Q: What does ML-DFT-r2SCAN give for tetragonal BeAg2GeTe4 in I-42m?
A: The bulk elastic modulus is 48 GPa.

Task: estimate the ML-DFT-PBEsol result for MgIn4Ni10Ru2Pt6 in C2/m.
Answer: bulk elastic modulus 204 GPa